Estimates, from a fitted model

For each compound: ML-estimated heat of formation [eV/at.]; ML-estimated melting point [K]
Ag3 Mo1 N3: 0.20 1005
Fe5 Ru3: 0.06 1841
Li3Ca3AlMo2N8: -1.0 1583
C3 Na1 (I4/mcm): 0.17 1112
C2 Co1 N3: 0.25 918
CaAs2Cl8: -1.3 398
Co1 Gd2 Ni1: -0.25 1154
Ho2Se3: -2.1 1940
Ni2 O4 Pb1: -1.2 1574
K2IF6: -2.2 647
H3 S1: -0.05 184
MgNb2Ag14S13: -0.43 1098
F6 Si1 Sr1: -3.8 886
Ga13 N2: -0.07 577
Cd1 La4 S7: -2.2 1766
Er1 Sc2: -0.12 1652